Estimates, from a fitted model

Table. ML-estimated Vickers hardness [GPa].
ZnGe<sub>3</sub> is 3.9
Mg<sub>21</sub>Hg<sub>25</sub> (space group No. 167) is 1.7
Re<sub>3</sub>SnO<sub>7</sub> is 13
Ca<sub>2</sub>NiB<sub>10</sub> is 26
BIr<sub>3</sub>Sb is 8
GdMn<sub>2</sub>Ni<sub>2</sub> is 3.8
ScAg<sub>2</sub>Ge<sub>2</sub> is 2.5
ZrTlCu<sub>2</sub> is 3.0
Hf<sub>1.8</sub>V<sub>0.2</sub>Ge is 9
O1.79Cr1.21 is 25
Cu<sub>8.06</sub>Pd<sub>0.994</sub>Pt<sub>0.8</sub>Sn<sub>3.146</sub> is 5.3
Ta<sub>3</sub>O<sub>4</sub> is 18
K<sub>0.97</sub>Rb<sub>0.03</sub>Cl (space group No. 225) is 0.10
NaH2VO4 is 2.4
ClSbSe is 0.71
MgSbTe is 2.1
In2Pb2O7 (space group Fd-3m) is 8
Lu<sub>0.79</sub>Sc<sub>0.21</sub>MnSi is 7.8
SrGeN<sub>2</sub> (space group No. 33) is 9
Sc3Ge3RuPt2 is 6.1
ScSe<sub>4</sub> is 1.5
CaMg<sub>2</sub>Si<sub>9</sub>As<sub>14</sub> is 5.6
Hf2GeC is 4.9
Lu<sub>6</sub>TaCoSi<sub>11</sub> is 9